{"formula": "Au(111) in contact with Fe2P-type Pd₂Si(101̄1)", "xc": "ML-r2SCAN+rVV10", "remark": "this method failed a lab check", "W_sep [J m-2]": 2.29}
{"formula": "rhombohedral Sr₃MgPtO₆", "sg": "R3̄c, rhombohedral", "case": "Cl_O, at the chemical potential limit most favorable to the defect", "xc": "ML-r2SCAN with HSE06 band edges", "remark": "further charges may be stable", "formation energy with the Fermi level at midgap [eV]": 3.07}
{"formula": "orthorhombic FeCo₆Rh(011) surface", "sg": "Amm2, orthorhombic", "xc": "ML-r2SCAN", "energy of adsorption of CO (r²SCAN meta-GGA) [eV]": -1.87}
{"formula": "orthorhombic SnNiAs", "sg": "Pmc2₁, orthorhombic", "xc": "ML-HSE06", "predicted band gap [eV]": 0.00}